These calculated values have been blurred a little, so none is exact.

[approximate r2SCAN+rVV10 with HSE06 band edges] The conduction band offset of antimonene with respect to Mo0.75W0.25Te2 for the antimonene/Mo0.75W0.25Te2 vdW heterojunction is about 0.07 eV.
Based on approximate r2SCAN, the vacancy formation energy (Evf) for V_{Ni}-mediated Nb_{Ni} diffusion in cubic Ni (nickel) (Fm-3m, fcc) is estimated at 1.74 eV.
Turning to a complex of a substitutional Si impurity and an interstitial H atom in cubic C (carbon) (Fd-3m), the approximate HSE06 pair binding energy for (Si_{C}-H_{i})^• from Si_{C}^× + H_{i}^• (positive if bound) amounts to 0.02 eV.
For the dopant energy at the interface relative to that in bulk InP for a substitutional Ge impurity (Ga or In site) at the In0.5Ga0.5As/InP(001) interface (1.43×10¹⁴/cm²), the approximate HSE06 value is about -0.20 eV.
The approximate r2SCAN+rVV10 with HSE06 band edges valence band offset of PtTe2 with respect to BiOCl for BiOCl on PtTe2 (remark: unreliable, as it has next to no gap; this method failed a lab check: barrier for holes) is about 3.45 eV.
The short answer is that the approximate r2SCAN+rVV10 work of separation W_sep for P-3m1 SrMg2Sb2(10-11) on P63/m Si3N4(10-10) is about 1.73 J m-2.
For the minimum energy found with respect to the nearest pair for charge -3 and defect–defect distance 4.47 Å of a complex of N replacing O and Sr replacing Hf in o-hafnium oxide (Pca2_1), approximate r2SCAN yields -0.67 eV.
For Si0.25Ge0.75/Si0.40625Ge0.59375 on Si0.40625Ge0.59375(001), the approximate HSE06 + spin-orbit coupling valence band offset of Si0.25Ge0.75 with respect to Si0.40625Ge0.59375 is 0.12 eV.
The approximate r2SCAN vacancy formation energy (Evf) for V_{Ta}-mediated W_{Ta} diffusion in cubic Ta (tantalum) (Im-3m, bcc) is 3.26 eV.
